Q: What does ML-r²SCAN give for a (01-1)-oriented surface of MnTeS [No. 2]?
A: The vacuum work function is 5.22 eV.

Task: estimate the ML-r²SCAN result for amorphous Fe₀.₈₃N₀.₁₇ (remark: a learned potential made the glass; the modulus is about 15% above a fully relaxed glass's).
Answer: modulus of elasticity in tension 150 GPa